# Machine-learning estimates for real and hypothetical materials

When a vacant Pa site in K₂PaNbO₆ (P4mm, tetragonal) is calculated with ML-DFT-HSE06 (remark: further charges may be stable), the transition level above valence band (0/-1) is 1.5 eV. When Li replacing Zn in ordered Cd₀.₂Zn₀.₈Se (I-4m2, tetragonal) is calculated with ML-DFT-HSE06 (remark: further charges may be stable), the transition level above valence band (0/-1) is 0.1 eV.